Values estimated by a neural network for real and hypothetical materials (not first-principles results):

With ML-r2SCAN with hybrid band edges, we obtain for amorphous Ta0.6Sn0.4O2.3 on GaN (remark: a learned potential made the glass; this method failed a lab check) an electron tunneling barrier of 0.64 eV.
Calculations on amorphous ScSbO4 on Si with ML-r2SCAN with hybrid band edges (remark: a learned potential made the glass; this method failed a lab check) yield an electron tunneling barrier of 0.24 eV.
Calculations on the 4H-SiC/Y0.6B0.4O1.5 interface with ML-r2SCAN with hybrid band edges (remark: a learned potential made the glass; this method failed a lab check) yield an electron tunneling barrier of 1.05 eV.
With ML-r2SCAN with hybrid band edges, we obtain for the GaN/N0.8Sc0.2O1.5 interface (remark: a learned potential made the glass; this method failed a lab check) an electron tunneling barrier of 2.38 eV.
With ML-r2SCAN with hybrid band edges, we obtain for the monolayer MoS2/Al0.5Hf0.5O1.07N0.46 interface (remark: a learned potential made the glass; this method failed a lab check) an electron tunneling barrier of 1.95 eV.
Calculations on the 4H-SiC/BeO0.61N0.26 interface with ML-r2SCAN with hybrid band edges (remark: a learned potential made the glass; this method failed a lab check) yield an electron tunneling barrier of 1.76 eV.
With ML-r2SCAN with hybrid band edges, we obtain for the 4H-SiC/Tm0.6Al0.4O1.5 interface (remark: a learned potential made the glass; this method failed a lab check; 4f levels left out) an electron tunneling barrier of 0.58 eV.
Calculations on the InAlAs2/B0.6Tb0.4O1.5 interface with ML-r2SCAN with hybrid band edges (remark: a learned potential made the glass; this method failed a lab check; 4f levels left out) yield an electron tunneling barrier of 2.62 eV.